Learned estimates of DFT results for real and hypothetical materials (not simulated directly):

Calculations on KRb2Y9S15 (Pmna) with ML-r2SCAN+rVV10 yield a rigidity modulus of 25.8 GPa.